Learned estimates of DFT results (not first-principles results).

When the GaN0.27O1.09/4H-SiC insulator-semiconductor interface is calculated with ML-r2SCAN with hybrid band edges (remark: a learned potential made the glass; this method failed a lab check), the conduction band offset (barrier for electrons) is -1.21 eV.
When the calcium oxide/Ga2AsSb insulator-semiconductor interface is calculated with ML-r2SCAN with hybrid band edges (remark: a learned potential made the glass; this method failed a lab check), the conduction band offset (barrier for electrons) is 1.80 eV.
We ran ML-r2SCAN with hybrid band edges on the Ga0.9B0.1O1.09N0.27/4H-SiC insulator-semiconductor interface (remark: a learned potential made the glass; this method failed a lab check) and found that its conduction band offset (barrier for electrons) is -0.93 eV.
When amorphous Tm0.7La0.3O1.29N0.14 on monolayer WS2 is calculated with ML-r2SCAN with hybrid band edges (remark: a learned potential made the glass; this method failed a lab check; 4f levels left out), the conduction band offset (barrier for electrons) is 2.95 eV.
When the Ta0.7Ga0.3O2.2/Si3Ge insulator-semiconductor interface is calculated with ML-r2SCAN with hybrid band edges (remark: a learned potential made the glass; this method failed a lab check), the conduction band offset (barrier for electrons) is 0.96 eV.
When the yttrium oxide/4H-SiC insulator-semiconductor interface is calculated with ML-r2SCAN with hybrid band edges (remark: a learned potential made the glass; this method failed a lab check), the conduction band offset (barrier for electrons) is -0.21 eV.
We ran ML-r2SCAN with hybrid band edges on the Al0.9Nb0.1O1.6/indium arsenide insulator-semiconductor interface (remark: a learned potential made the glass; this method failed a lab check) and found that its conduction band offset (barrier for electrons) is 3.30 eV.
We ran ML-r2SCAN with hybrid band edges on the Ca0.7Y0.3O1.15/4H-SiC insulator-semiconductor interface (remark: a learned potential made the glass; this method failed a lab check) and found that its conduction band offset (barrier for electrons) is -0.50 eV.
When amorphous La0.6Al0.4O0.91N0.39 on 4H-SiC is calculated with ML-r2SCAN with hybrid band edges (remark: a learned potential made the glass; this method failed a lab check), the conduction band offset (barrier for electrons) is 0.19 eV.
When the Zn0.6Dy0.4Se0.87N0.22/germanium insulator-semiconductor interface is calculated with ML-r2SCAN with hybrid band edges (remark: a learned potential made the glass; this method failed a lab check; 4f levels left out), the conduction band offset (barrier for electrons) is 1.46 eV.
We ran ML-r2SCAN with hybrid band edges on the Al0.8Si0.2O0.64N0.64/SiGe3 insulator-semiconductor interface (remark: a learned potential made the glass; this method failed a lab check) and found that its conduction band offset (barrier for electrons) is 2.03 eV.
When the Ga0.7Zr0.3ON0.43/gallium nitride insulator-semiconductor interface is calculated with ML-r2SCAN with hybrid band edges (remark: a learned potential made the glass; this method failed a lab check), the conduction band offset (barrier for electrons) is 0.61 eV.
When amorphous Ti0.6Ga0.4O1.8 on 4H-SiC is calculated with ML-r2SCAN with hybrid band edges (remark: a learned potential made the glass; this method failed a lab check), the conduction band offset (barrier for electrons) is -0.07 eV.
When the Si0.8Ge0.2O1.8/4H-SiC insulator-semiconductor interface is calculated with ML-r2SCAN with hybrid band edges (remark: a learned potential made the glass; this method failed a lab check), the conduction band offset (barrier for electrons) is 2.20 eV.
When the Si0.9Ca0.1O1.9/silicon insulator-semiconductor interface is calculated with ML-r2SCAN with hybrid band edges (remark: a learned potential made the glass; this method failed a lab check), the conduction band offset (barrier for electrons) is 2.79 eV.
When the lanthanum lutetium oxide/InGaAs2 insulator-semiconductor interface is calculated with ML-r2SCAN with hybrid band edges (remark: a learned potential made the glass; this method failed a lab check), the conduction band offset (barrier for electrons) is 2.73 eV.
We ran ML-r2SCAN with hybrid band edges on the BLaO3/InAlAs2 insulator-semiconductor interface (remark: a learned potential made the glass; this method failed a lab check) and found that its conduction band offset (barrier for electrons) is 2.44 eV.
We ran ML-r2SCAN with hybrid band edges on amorphous Ge0.7Si0.3O2 on Si (remark: a learned potential made the glass; this method failed a lab check) and found that its conduction band offset (barrier for electrons) is 1.29 eV.
We ran ML-r2SCAN with hybrid band edges on the yttrium sulfide/monolayer tungsten diselenide insulator-semiconductor interface (remark: a learned potential made the glass; this method failed a lab check) and found that its conduction band offset (barrier for electrons) is 1.37 eV.
When the Ga0.8Ge0.2O1.6/gallium nitride insulator-semiconductor interface is calculated with ML-r2SCAN with hybrid band edges (remark: a learned potential made the glass; this method failed a lab check), the conduction band offset (barrier for electrons) is 0.52 eV.
When the La0.7Ti0.3O1.65/4H-SiC insulator-semiconductor interface is calculated with ML-r2SCAN with hybrid band edges (remark: a learned potential made the glass; this method failed a lab check), the conduction band offset (barrier for electrons) is 0.25 eV.
We ran ML-r2SCAN with hybrid band edges on the SiN0.8O0.8/gallium phosphide insulator-semiconductor interface (remark: a learned potential made the glass; this method failed a lab check) and found that its conduction band offset (barrier for electrons) is 2.59 eV.
We ran ML-r2SCAN with hybrid band edges on the Si0.6Pr0.4O1.8/monolayer molybdenum disulfide insulator-semiconductor interface (remark: a learned potential made the glass; this method failed a lab check; 4f levels left out) and found that its conduction band offset (barrier for electrons) is 3.10 eV.
We ran ML-r2SCAN with hybrid band edges on amorphous Al0.6Ge0.4O1.7 on 4H-SiC (remark: a learned potential made the glass; this method failed a lab check) and found that its conduction band offset (barrier for electrons) is 0.40 eV.
We ran ML-r2SCAN with hybrid band edges on the Ba0.5Sc0.5O1.71N0.19/gallium antimonide insulator-semiconductor interface (remark: a learned potential made the glass; this method failed a lab check) and found that its conduction band offset (barrier for electrons) is 2.02 eV.
We ran ML-r2SCAN with hybrid band edges on the Hf0.8La0.2O1.63N0.18/SiGe insulator-semiconductor interface (remark: a learned potential made the glass; this method failed a lab check) and found that its conduction band offset (barrier for electrons) is 1.93 eV.
We ran ML-r2SCAN with hybrid band edges on the Ti0.8Al0.2O1.9/monolayer molybdenum disulfide insulator-semiconductor interface (remark: a learned potential made the glass; this method failed a lab check) and found that its conduction band offset (barrier for electrons) is 0.61 eV.
When the P0.6Zr0.4O2.3/4H-SiC insulator-semiconductor interface is calculated with ML-r2SCAN with hybrid band edges (remark: a learned potential made the glass; this method failed a lab check), the conduction band offset (barrier for electrons) is 2.52 eV.
When the Al0.6P0.4O1.9/monolayer molybdenum disulfide insulator-semiconductor interface is calculated with ML-r2SCAN with hybrid band edges (remark: a learned potential made the glass; this method failed a lab check), the conduction band offset (barrier for electrons) is 2.74 eV.
We ran ML-r2SCAN with hybrid band edges on the Er0.6Si0.4O1.7/Si3Ge insulator-semiconductor interface (remark: a learned potential made the glass; this method failed a lab check; 4f levels left out) and found that its conduction band offset (barrier for electrons) is 2.39 eV.
When the Y0.9Pr0.1O1.5/gallium nitride insulator-semiconductor interface is calculated with ML-r2SCAN with hybrid band edges (remark: a learned potential made the glass; this method failed a lab check; 4f levels left out), the conduction band offset (barrier for electrons) is 1.36 eV.
When the Zr0.9Mg0.1O1.9/SiGe insulator-semiconductor interface is calculated with ML-r2SCAN with hybrid band edges (remark: a learned potential made the glass; this method failed a lab check), the conduction band offset (barrier for electrons) is 1.60 eV.